{"formula": "C₁₀H₁₆O₄", "sg": "P1̄, #2", "xc": "ML-HSE", "predicted bandgap [eV]": 6.37}
{"formula": "Ag₂Fe₂O₁₀SSe", "sg": "C2/c, #15", "xc": "ML-HSE", "predicted bandgap [eV]": 2.69}
{"formula": "CuSnTe₃Y", "sg": "Cmcm, #63", "xc": "ML-G0W0 with spin-orbit coupling", "predicted bandgap [eV]": 0.84}
{"formula": "CCd₂N₄Si₃", "sg": "P4̄m2, #115", "xc": "ML-HSE", "predicted bandgap [eV]": 2.07}
{"formula": "ZrZnAl4", "sg": "P-3m1", "xc": "ML-HSE", "predicted bandgap [eV]": 0.00}
{"formula": "Au₃Cu₂₀FeSe₃₂", "sg": "C2, #5", "xc": "ML-HSE", "predicted bandgap [eV]": 0.00}
{"formula": "BiS₆Ta₃", "sg": "P6̄2m, #189", "xc": "ML-HSE", "predicted bandgap [eV]": 0.00}
{"formula": "Hf₃N₂O", "sg": "P3̄m1, #164", "xc": "ML-HSE", "predicted bandgap [eV]": 0.00}
{"formula": "BiCsTe₃Zn", "sg": "Cmcm, #63", "xc": "ML-HSE", "predicted bandgap [eV]": 1.00}
{"formula": "LaLuNa₂O₁₀Si₃", "sg": "C2, #5", "xc": "ML-HSE", "predicted bandgap [eV]": 6.35}
{"formula": "Ga₄Si₃Sn", "sg": "Pnma, #62", "xc": "ML-GW (G₀W₀@HSE06)", "predicted bandgap [eV]": 0.70}
{"formula": "GdO₆TaTi", "sg": "Pna2₁, #33", "xc": "ML-HSE", "predicted bandgap [eV]": 4.91}
{"formula": "CsO₃Ta", "sg": "C2/m, #12", "xc": "ML-HSE", "predicted bandgap [eV]": 5.26}
{"formula": "ISSc", "sg": "Pmmn, #59", "xc": "ML-DD-RSH-CAM", "predicted bandgap [eV]": 3.17}
{"formula": "OsPd₃Te₂", "sg": "C2/m, #12", "xc": "ML-HSE", "predicted bandgap [eV]": 0.00}
{"formula": "Ni₃O₅Zn₂", "sg": "C2/m, #12", "xc": "ML-HSE", "predicted bandgap [eV]": 3.48}
{"formula": "K3Sc3TcO8", "sg": "R-3m", "xc": "ML-HSE", "predicted bandgap [eV]": 3.34}
{"formula": "Ba₄FeMnTa₂Te₁₂", "sg": "P4₂/mmc, #131", "xc": "ML-HSE", "predicted bandgap [eV]": 0.00}
{"formula": "Na₂O₄Sr", "sg": "P2₁/c, #14", "xc": "ML-HSE", "predicted bandgap [eV]": 4.58}
{"formula": "Ga₇InP₈", "sg": "F4̄3m, #216", "xc": "ML-HSE", "predicted bandgap [eV]": 2.16}
{"formula": "Cd₅STe₄", "sg": "Cmc2₁, #36", "xc": "ML-HSE", "predicted bandgap [eV]": 1.53}
{"formula": "Al₁₅Br₁₅OTc", "sg": "Cm, #8", "xc": "ML-HSE", "predicted bandgap [eV]": 0.84}
{"formula": "RbVO2(OH)2", "sg": "P21", "xc": "ML-GW (G₀W₀@r2SCAN)", "predicted bandgap [eV]": 6.79}
{"formula": "La8Sc8PAsSe20Br2", "sg": "P1", "xc": "ML-DD-RSH-CAM with spin-orbit coupling", "predicted bandgap [eV]": 1.95}
{"formula": "BrHOPb", "sg": "C2/m, #12", "xc": "ML-HSE", "predicted bandgap [eV]": 3.57}
{"formula": "FrHfKO₃", "sg": "I4₁/a, #88", "xc": "ML-HSE", "predicted bandgap [eV]": 4.84}
{"formula": "BaF₄Pd", "sg": "I4/mcm, #140", "xc": "ML-GW (G₀W₀@r2SCAN)", "predicted bandgap [eV]": 5.14}
{"formula": "Ag₄F₂S", "sg": "Fdd2, #43", "xc": "ML-GW (G₀W₀@HSE06)", "predicted bandgap [eV]": 1.34}
{"formula": "Al₃F₇O", "sg": "R3, #146", "xc": "ML-HSE", "predicted bandgap [eV]": 8.65}
{"formula": "(NH4)2NaTlF6", "sg": "Fm-3m", "xc": "ML-HSE", "predicted bandgap [eV]": 5.35}
{"formula": "AgCuS₃Zr", "sg": "Pnma, #62", "xc": "ML-HSE", "predicted bandgap [eV]": 1.38}
{"formula": "Ti2FeRhP2", "sg": "Pm", "xc": "ML-HSE", "predicted bandgap [eV]": 0.03}